Within ML-r²SCAN with HSE06's shift, amorphous Sn50Al36As14 oxide (remark: a learned potential made the glass; this method failed a lab check) is found to have a predicted Tauc gap of 3.03 eV.
Nb-Ge-Ga metallic glass (22 at.% Ge and 10 at.% Ga, balance Nb) was studied in ML-r²SCAN with HSE06's shift (remark: a learned potential made the glass; this method failed a lab check), where its predicted Tauc gap equals 2.82 eV.
amorphous hafnium zirconium silicon yttrium oxide (Hf₀.₄₆Zr₀.₂₄Si₀.₁₇Y₀.₁₃O₁.₉₃₅) was studied in ML-r²SCAN with HSE06's shift (remark: a learned potential made the glass; this method failed a lab check), where its predicted Tauc gap equals 5.45 eV.
a-Al₃₂.₁B₄.₄P₃.₂O₅₆.₂N₄.₂ was studied in ML-r²SCAN with HSE06's shift (remark: a learned potential made the glass; this method failed a lab check), where its predicted Tauc gap equals 5.75 eV.
Within ML-r²SCAN with HSE06's shift, amorphous Si60Na29Ni7Ge4 oxide (remark: a learned potential made the glass; this method failed a lab check) is found to have a predicted Tauc gap of 5.37 eV.
Within ML-r²SCAN with HSE06's shift, a-Sn-Mg-O (cation ratio Sn:Mg = 86:14) (remark: a learned potential made the glass; this method failed a lab check) is found to have a predicted Tauc gap of 2.34 eV.
Within ML-r²SCAN with HSE06's shift, a-La₂₆Zr₁₆.₆O₂₈.₂N₂₉.₃ (remark: a learned potential made the glass; this method failed a lab check) is found to have a predicted Tauc gap of 2.88 eV.
Within ML-r²SCAN with HSE06's shift, a-Nb-Pb-O (cation ratio Nb:Pb = 91:9) (remark: a learned potential made the glass; this method failed a lab check) is found to have a predicted Tauc gap of 4.07 eV.
Within ML-r²SCAN with HSE06's shift, amorphous Co74Bi26 oxide (remark: a learned potential made the glass; this method failed a lab check) is found to have a predicted Tauc gap of 3.48 eV.
amorphous Bi44Ti31Fe25 oxide was studied in ML-r²SCAN with HSE06's shift (remark: a learned potential made the glass; this method failed a lab check), where its predicted Tauc gap equals 3.59 eV.
a-Te-Ge-Sc (13 at.% Ge and 7 at.% Sc, balance Te) was studied in ML-r²SCAN with HSE06's shift (remark: a learned potential made the glass; this method failed a lab check), where its predicted Tauc gap equals 0.64 eV.
a-Ta-Y-Al-O (cation ratio Ta:Y:Al = 82:11:7) was studied in ML-r²SCAN with HSE06's shift (remark: a learned potential made the glass; this method failed a lab check), where its predicted Tauc gap equals 4.74 eV.
a-Si-S-Se-As (20 at.% S, 18 at.% Se and 5 at.% As, balance Si) was studied in ML-r²SCAN with HSE06's shift (remark: a learned potential made the glass; this method failed a lab check), where its predicted Tauc gap equals 1.78 eV.
Within ML-r²SCAN with HSE06's shift, a-Ba-Si-O (cation ratio Ba:Si = 83:17) (remark: a learned potential made the glass; this method failed a lab check) is found to have a predicted Tauc gap of 4.03 eV.
a-Si-B-O (cation ratio Si:B = 77:23) was studied in ML-r²SCAN with HSE06's shift (remark: a learned potential made the glass; this method failed a lab check), where its predicted Tauc gap equals 8.22 eV.
Within ML-r²SCAN with HSE06's shift, amorphous Si84Ca16 oxynitride with 31% N (remark: a learned potential made the glass; this method failed a lab check) is found to have a predicted Tauc gap of 5.49 eV.